ML-DFT-r2SCAN gives cubic CrIr₂Zn [Fm3̄m] an ε_2 at 1 eV excluding the intraband (Drude) term of 41. ML-r2SCAN+rVV10 predicts that monoclinic Ba₂CaYSe₄ [P2/m] has an ε_2 at 1 eV excluding the intraband (Drude) term of 0.6.